Cs2KTa(O2)4 (I-42m), at a temperature of 300 K | ML-r2SCAN+U | kL (no isotope scattering): 0.7 W/(m K)